Machine-learning estimates, not calculations

At the ML-HSE06 level, tin at a silicon site paired with a V_Si vacancy in β-Si3N4 (remark: shallow levels aren't counted) shows a thermodynamic charge transition level (-3/-4) from the valence band of 3.3 eV.
At the ML-estimated HSE06 level, the Be_i-C_i pair in quartz (SiO2) (P3221) (remark: shallow levels aren't counted) shows a transition level above valence band (+1/0) of 4.59 eV.
At the ML-estimated HSE06 level, a complex of a single F atom replacing O and Be on the In sublattice at nearest-neighbour separation in cubic In2O3 (remark: shallow levels aren't counted) shows a +1/0 charge-state transition energy above the VBM of 0.75 eV.
At the estimated HSE06 level, a single K interstitial immediately neighbouring Ag substituting for Si in silicon (remark: shallow levels aren't counted) shows a 0/-1 ionization level above the VBM of 0.81 eV.
At the ML-HSE06 level, Zn replacing a Zr atom paired with a Co_i interstitial in Hf0.5Zr0.5O2 in hafnia's polar orthorhombic form, with Hf and Zr in alternate (001) planes (remark: shallow levels aren't counted) shows a ε(+2/+1) referenced to the valence band edge of 1.23 eV.
According to ML-predicted HSE06, a nearest-neighbor pair of a cobalt interstitial and a missing aluminum atom in w-AlN (remark: shallow levels aren't counted) has a transition level above valence band (+2/0) of 1.35 eV.
According to estimated HSE06, one Cd atom in place of a host Ga atom as a nearest neighbour of the Ga vacancy in β-Ga2O3 (remark: shallow levels aren't counted) has a ε(+2/+1) − E_V of 0.66 eV.
At the ML-estimated HSE06 level, Be on Hf's site next to S on O's site in monoclinic HfO2 (remark: shallow levels aren't counted) shows a thermodynamic charge transition level (+4/+2) from the valence band of 1.58 eV.
At the ML-predicted HSE06 level, the Cl interstitial with substitutional S on the N site as its nearest neighbour in wurtzite GaN (remark: shallow levels aren't counted) shows an energy of the +2/+1 transition above the valence band top of 1.82 eV.
According to ML-estimated HSE06, Na replacing a Ga atom next to Zn substituting for Ga in zinc-blende GaAs (F-43m) (remark: shallow levels aren't counted) has an energy of the 0/-1 transition above the valence band top of 0.13 eV.
According to ML-predicted HSE06, the S-on-F substitution as a nearest neighbour of a single N interstitial in fluorite CaF2 (remark: shallow levels aren't counted) has a +3/+2 ionization level above the VBM of 1.89 eV.
According to ML-estimated HSE06, Fe on Al's site next to interstitial O in α-Al2O3 (remark: shallow levels aren't counted) has a thermodynamic -1/-2 level above the valence band of 4.14 eV.
According to ML-predicted HSE06, a vacancy on the C sublattice paired with the Ag-on-C substitution at nearest-neighbour distance in 4H-SiC (remark: shallow levels aren't counted) has a -1/-2 level, VBM-referenced of 2.79 eV.
According to estimated HSE06, the 1NN complex of a vacancy left by a missing Ti atom with the Fe interstitial in rutile TiO2 (P42/mnm) (remark: shallow levels aren't counted) has a +2/-1 thermodynamic level (from VBM) of 0.91 eV.
According to ML-predicted HSE06, C on Si's site next to a vacancy of O in zircon-type ZrSiO4 (remark: shallow levels aren't counted) has a E(0/-2) − E_VBM of 5.52 eV.
At the ML-HSE06 level, the nearest-neighbour configuration of a single Si atom replacing Ga and Fe on the In sublattice in crystalline InGaZnO4, with Ga and Zn ordered in rows (remark: shallow levels aren't counted) shows a thermodynamic +2/+1 level above the valence band of 0.07 eV.
According to ML-predicted HSE06, S substituting for Ge paired with Se on the Ge site in alpha-Ge (remark: shallow levels aren't counted) has a ε(+2/0) referenced to the valence band edge of 0.66 eV.
According to surrogate HSE06, a complex of lanthanum in place of one magnesium atom and a missing oxygen atom in rock-salt MgO (remark: shallow levels aren't counted) has a transition level above valence band (+1/0) of 6.18 eV.
At the surrogate hybrid DFT (HSE06) level, a pair made of a chromium interstitial and a vanadium interstitial in wurtzite beryllium oxide (P6₃mc) (remark: shallow levels aren't counted) shows an E(4+/5+) - E_VBM of 1.62 eV.
According to estimated HSE06, Ba at a Zr site next to Sn on the Zr site in baddeleyite (ZrO2) (remark: shallow levels aren't counted) has a ε(-2/-4) referenced to the valence band edge of 4.59 eV.
At the surrogate HSE06 level, the Cr interstitial paired with substitutional Sc on the Ge site at nearest-neighbour distance in argutite (GeO2) (remark: shallow levels aren't counted) shows a +2/+1 level relative to the VBM of 1.75 eV.
At the ML-HSE06 level, a vacant Ti site as a nearest neighbour of C on the Ti sublattice in antiferrodistortive SrTiO3 (remark: shallow levels aren't counted) shows an energy of the 0/-4 transition above the valence band top of 1.22 eV.
According to surrogate HSE06, the F_S-Nb_W complex in bulk 2H-WS2 (remark: shallow levels aren't counted) has a ε(0/-1) referenced to the valence band edge of 1.24 eV.
According to ML-HSE06, Mn on W's site next to Si on W's site in 2H-WSe2 (P63/mmc) (remark: shallow levels aren't counted) has a ε(0/-1) referenced to the valence band edge of 0.39 eV.
At the ML-predicted HSE06 level, a vacant oxygen site paired with an extra, interstitial iron atom in hexagonal La2O3 (remark: shallow levels aren't counted) shows a location of ε(+1/0) above the valence band edge of 4.12 eV.
At the estimated HSE06 level, substitutional Ti on the Zn site and Sb at a site normally held by Zn on neighbouring sites in zinc-blende ZnSe (remark: shallow levels aren't counted) shows a thermodynamic charge transition level (+3/+2) from the valence band of 0.62 eV.
At the ML-predicted HSE06 level, Y on the Mo sublattice directly beside one Y atom in place of a host Mo atom in bulk 2H-MoS2 (remark: shallow levels aren't counted) shows a -3/-4 level, VBM-referenced of 1.4 eV.
At the ML-predicted HSE06 level, Al on Hf's site next to a vacancy of Si in HfSiO4 (I41/amd) (remark: shallow levels aren't counted) shows a transition level above valence band (-1/-2) of 2.61 eV.
According to ML-estimated HSE06, an extra, interstitial fluorine atom beside a carbon interstitial in zinc-blende InP (remark: shallow levels aren't counted) has a (0/-1) level measured from the valence band maximum of 1.05 eV.
According to ML-HSE06, the nearest-neighbour configuration of Ti at a site normally held by La and B at a site normally held by La in rhombohedral LaAlO3 (R-3c) (remark: shallow levels aren't counted) has a ε(+2/+1) referenced to the valence band edge of 0.38 eV.
At the ML-HSE06 level, P replacing a N atom paired with a Zn_B substitution in h-BN (remark: shallow levels aren't counted) shows an energy of the +3/+2 transition above the valence band top of 0.79 eV.